Estimates, from a fitted model

Columns: ML-estimated bulk modulus [gigapascals]; ML-estimated Debye temperature [K]; ML-estimated mean atomic volume [Å³ per atom]; ML-estimated shear modulus G [GPa]
Hf0.96Mn0.04Se2: 37 191 24.8 24
Ba2YNbTe6: 40 172 33.4 19
EuW5Mn8: 170 341 14.55 90
RbBi12Ru4 (Im-3): 62 148 27.2 25
FeB2S5: 52 383 16.81 31
Co9O8: 180 506 9.63 67
Si3Sb4Se12: 23 176 27.5 12
F6FeTb: 48 344 14.16 31
ZrTe0.1O1.9: 170 520 12.28 79
Ho2Fe5H3O12: 150 474 10.29 63
Ba0.22La0.78B6: 170 762 10.49 140
Zr2.18Co2Ge0.82: 150 369 16.01 73
Sm0.96Li0.04: 36 162 33.0 18
Tc3N (P-6m2): 330 530 11.97 170
MgSnP2: 63 346 24.7 28
Cd0.5Zn0.5GeP2: 79 381 21.2 43